{"compound": "Au in Cu at 900 K", "method": "ML-DFT (r2SCAN)", "free energy of segregation to grain boundaries [eV]": -0.3}
{"compound": "Rh alloyed with Sb (T = 600 K)", "method": "ML-DFT (r2SCAN)", "free energy of segregation to grain boundaries [eV]": -0.7}
{"compound": "W alloyed with Mg (T = 400 K)", "method": "ML-DFT (r2SCAN)", "free energy of segregation to grain boundaries [eV]": -0.8}
{"compound": "Al alloyed with Te (T = 550 K)", "method": "ML-DFT (r2SCAN)", "free energy of segregation to grain boundaries [eV]": -1.1}
{"compound": "Cu alloyed with Te (T = 900 K)", "method": "ML-DFT (r2SCAN)", "free energy of segregation to grain boundaries [eV]": -0.9}
{"compound": "Ba in hcp Co at 500 K", "method": "ML-DFT (r2SCAN)", "free energy of segregation to grain boundaries [eV]": -2.1}
{"compound": "Cu alloyed with H (T = 900 K)", "method": "ML-DFT (r2SCAN)", "free energy of segregation to grain boundaries [eV]": -0.2}
{"compound": "N dissolved in Co (hcp) at 600 K", "method": "ML-DFT (r2SCAN)", "free energy of segregation to grain boundaries [eV]": -0.5}
{"compound": "Mo alloyed with Cl (T = 650 K)", "method": "ML-DFT (r2SCAN)", "free energy of segregation to grain boundaries [eV]": -2.2}
{"compound": "K in Pt at 500 K", "method": "ML-DFT (r2SCAN)", "free energy of segregation to grain boundaries [eV]": -1.3}
{"compound": "Ti alloyed with Mg (T = 600 K)", "method": "ML-DFT (r2SCAN)", "free energy of segregation to grain boundaries [eV]": -0.2}
{"compound": "Ti alloyed with Br (T = 500 K)", "method": "ML-DFT (r2SCAN)", "free energy of segregation to grain boundaries [eV]": -0.6}
{"compound": "Rh alloyed with Co (T = 600 K)", "method": "ML-DFT (r2SCAN)", "free energy of segregation to grain boundaries [eV]": -0.2}
{"compound": "Cu alloyed with Au (T = 650 K)", "method": "ML-DFT (r2SCAN)", "free energy of segregation to grain boundaries [eV]": -0.3}
{"compound": "Au alloyed with Y (T = 500 K)", "method": "ML-DFT (r2SCAN)", "free energy of segregation to grain boundaries [eV]": -0.5}
{"compound": "Ag alloyed with Tl (T = 500 K)", "method": "ML-DFT (r2SCAN)", "free energy of segregation to grain boundaries [eV]": -0.3}
{"compound": "Ni alloyed with I (T = 900 K)", "method": "ML-DFT (r2SCAN)", "free energy of segregation to grain boundaries [eV]": -1.3}
{"compound": "Pd alloyed with N (T = 900 K)", "method": "ML-DFT (r2SCAN)", "free energy of segregation to grain boundaries [eV]": -0.3}
{"compound": "Au alloyed with I (T = 500 K)", "method": "ML-DFT (r2SCAN)", "free energy of segregation to grain boundaries [eV]": -0.7}
{"compound": "Ca dissolved in Co (hcp) at 800 K", "method": "ML-DFT (r2SCAN)", "free energy of segregation to grain boundaries [eV]": -1.3}
{"compound": "Cu alloyed with Y (T = 400 K)", "method": "ML-DFT (r2SCAN)", "free energy of segregation to grain boundaries [eV]": -1.5}
{"compound": "Al alloyed with H (T = 400 K)", "method": "ML-DFT (r2SCAN)", "free energy of segregation to grain boundaries [eV]": -0.2}
{"compound": "Mo alloyed with Tl (T = 850 K)", "method": "ML-DFT (r2SCAN)", "free energy of segregation to grain boundaries [eV]": -1.3}
{"compound": "La in Al at 800 K", "method": "ML-DFT (r2SCAN)", "free energy of segregation to grain boundaries [eV]": -1.8}
{"compound": "Ag alloyed with Tc (T = 450 K)", "method": "ML-DFT (r2SCAN)", "free energy of segregation to grain boundaries [eV]": 0.0}
{"compound": "Ru alloyed with In (T = 550 K)", "method": "ML-DFT (r2SCAN)", "free energy of segregation to grain boundaries [eV]": -0.7}
{"compound": "Te dissolved in Co (hcp) at 900 K", "method": "ML-DFT (r2SCAN)", "free energy of segregation to grain boundaries [eV]": -0.7}
{"compound": "Pt alloyed with Li (T = 600 K)", "method": "ML-DFT (r2SCAN)", "free energy of segregation to grain boundaries [eV]": 0.0}
{"compound": "Ni alloyed with Hg (T = 650 K)", "method": "ML-DFT (r2SCAN)", "free energy of segregation to grain boundaries [eV]": -0.8}
{"compound": "Au alloyed with I (T = 750 K)", "method": "ML-DFT (r2SCAN)", "free energy of segregation to grain boundaries [eV]": -0.7}
{"compound": "Ti alloyed with Tc (T = 500 K)", "method": "ML-DFT (r2SCAN)", "free energy of segregation to grain boundaries [eV]": -0.4}
{"compound": "P in Al at 400 K", "method": "ML-DFT (r2SCAN)", "free energy of segregation to grain boundaries [eV]": -0.6}